Estimates, from a fitted model

# ML-estimated elastic constant c11 [GPa]; ML-estimated Debye temperature [K]; ML-estimated heat conductivity [W/mK]
Ge3W5: 410, 370, 8.8
MnAlIn2: 110, 261, 17.9
hexagonal WCo (P-6m2): 430, 366, 42.5
cubic Ni0.71Ti1.29 (Pm-3m): 190, 359, 3.84
V2S3: 120, 412, 3.06
Al0.97Fe0.03: 130, 477, 68
YDy2La: 62, 169, 10.3
Cu2PCl (R-3m): 110, 237, 4.10
Co0.38Ti1.62Mg11: 80, 390, 25.2
OAu: 120, 185, 8.0
RuAlO3: 430, 599, 9.3
Sn2Sc2O7: 370, 600, 3.26
ZnSrS2: 90, 315, 1.79
Hg2CdSb6Te12: 62, 154, 0.55
TiPd2: 220, 298, 24.7
LiBrO3: 67, 322, 1.43
LuIn: 80, 179, 29.0
SbS: 48, 202, 1.44
Tm0.76Ce0.24: 63, 158, 9.5
Ga0.8Co6.32W0.616Cr0.264: 260, 428, 15.4
Ti0.12V0.88: 210, 376, 17.1
Ru4TmSb12: 180, 263, 2.22